Output of a DFT surrogate (not simulated directly).

Sm3AuO6 [P-1]; ML-r²SCAN+U and HSE06; total integrated IR intensity: 7484 km/mol
ordered Ba2AsBr0.5Cl0.5 [P2/m]; ML-r²SCAN+rVV10 shifted to the HSE06 gap; E_onset (direct absorption, α = 10/μm): 2.31 eV
O2Ag2Mn [C2/m]; ML-DFT (r2SCAN); ε2^inter(1 eV): 5.9
K3MgCd2Sb3 [P-4m2]; ML-r²SCAN+rVV10 and r²SCAN; intensity of the strongest IR band: 476 km/mol
YTeBr [Pmmn]; ML-r²SCAN + SOC; spin-splitting strength α in the conduction band: 0.0000 eV Å
BiAl2Se4 [P4/nnc]; ML-r²SCAN+rVV10; second-order elastic constant C33: 84 GPa
Ag3K2ReO6 [C2/m]; ML-hybrid DFT (HSE06); estimated min. direct gap (incl. SOC): 2.12 eV
RuBi4 [C2/c]; ML-DFT (r2SCAN); max. atomic-sphere spin moment ms: 0.47 Bohr magnetons